ordered Al₀.₇₅Ga₀.₂₅P(210) surface (P4̄m2) | ML-r2SCAN+rVV10 | ionization energy: 5.84 eV
GaAlSe₃(010) surface (Cmc2₁) | ML-r2SCAN+rVV10 | ionization energy: 6.37 eV
ZnV₂O₆(101) surface (P1̄) | ML-DFT-r2SCAN | ionization energy: 8.27 eV
TbCuS₂(110) surface (P2₁/c) | ML-r2SCAN+rVV10 (remark: 4f levels left out) | ionization energy: 4.84 eV
BaLaMgTaO₆(010) surface (Pc) | ML-DFT-r2SCAN | ionization energy: 5.82 eV
Ge₃P₄(100) surface (P4̄3m) | ML-DFT-r2SCAN | ionization energy: 5.31 eV
LiP3H2 (Pc), (010) surface | ML-DFT-r2SCAN | ionization energy: 5.02 eV
Hg5BeS6 (P31m), (10-10) surface | ML-DFT-r2SCAN | ionization energy: 5.81 eV
GeSiSe(010) surface (Pca2₁) | ML-r2SCAN+rVV10 | ionization energy: 5.32 eV
RuAsO₄(110) surface (P4̄2₁m) | ML-DFT-r2SCAN | ionization energy: 6.11 eV
AlSi₂Sb₂As(301) surface (I4/m) | ML-r2SCAN+rVV10 | ionization energy: 4.96 eV
C₁₃H₉IN₂O₂(011̄) surface (P1̄) | ML-r2SCAN+rVV10 | ionization energy: 5.48 eV
Cs₂Ba₃Zr₄O₁₁F₂(001) surface (I4/mmm) | ML-r2SCAN+rVV10 | ionization energy: 3.29 eV
LaGaO₃(010) surface (Pnma) | ML-DFT-r2SCAN | ionization energy: 5.86 eV
AgBr2H (Pnma), (111) surface | ML-r2SCAN+rVV10 | ionization energy: 6.29 eV
Ba₃AsN(010) surface (Pna2₁) | ML-DFT-r2SCAN | ionization energy: 2.07 eV
Lu₂Ti₃O₇Te₂(100) surface (Cmc2₁) | ML-DFT-r2SCAN | ionization energy: 5.59 eV
CsGaO(100) surface (Pnma) | ML-r2SCAN+U | ionization energy: 2.41 eV
MgSe(110) surface (F4̄3m) | ML-DFT-r2SCAN | ionization energy: 6.48 eV
La₂Mo₃O₁₂(010) surface (C2/c) | ML-DFT-r2SCAN | ionization energy: 7.79 eV
CuS₂Cl(001) surface (P2₁/c) | ML-r2SCAN+rVV10 | ionization energy: 5.76 eV
Mg₂Al₂Se₃S₂(0001) surface (P3̄m1) | ML-r2SCAN+rVV10 | ionization energy: 5.30 eV
K₂SnTe₂(010) surface (P2₁2₁2₁) | ML-r2SCAN+rVV10 | ionization energy: 4.01 eV
Sr₄ScTaO₈(041) surface (Cmmm) | ML-DFT-r2SCAN | ionization energy: 4.13 eV
CaSc₃CuAu₂S₇(120) surface (I4̄) | ML-DFT-r2SCAN | ionization energy: 5.17 eV
K₂Zn₃O₄(110) surface (C2/c) | ML-DFT-r2SCAN | ionization energy: 3.32 eV
RbSn₃As₃(001) surface (Pnma) | ML-r2SCAN+rVV10 | ionization energy: 3.03 eV
SrS(110) surface (F4̄3m) | ML-r2SCAN+rVV10 | ionization energy: 4.83 eV
AgAuGa2S4 (I-4), (101) surface | ML-DFT-r2SCAN | ionization energy: 5.75 eV
ordered Ba₀.₄Ca₀.₆AlBiO₄(110) surface (Cmm2) | ML-r2SCAN+rVV10 | ionization energy: 5.33 eV
ordered K₂Si₀.₅Ge₀.₅I₃Cl₃(011) surface (P1̄) | ML-r2SCAN+rVV10 | ionization energy: 6.10 eV
Sc₁₄Al₃InN₁₈(122) surface (P1̄) | ML-DFT-r2SCAN | ionization energy: 3.97 eV